Machine-learning estimates, not calculations

Formula & Space group & Case & Theory & Binding energy (positive means attraction) for E$_{F}$ at the VBM [eV] \\
\hline
diamond cubic silicon & Fd-3m & complex formed by Co in an interstitial position and K in an interstitial position & ML-predicted HSE & -0.21 \\